Task: estimate the ML-r2SCAN+U and HSE06 result for CrF₆W [R-3].
Answer: static k value 5.16

Task: estimate the ML-r2SCAN and r2SCAN+rVV10 result for CNaS [R3m].
Answer: static k value 6.28